Machine-learning estimates for real and hypothetical materials

Within ML-r2SCAN+rVV10, amorphous Ga0.71Li0.21Si0.08O1.33 (remark: a learned potential made the glass) is found to have a formation energy of -2.14 eV/atom.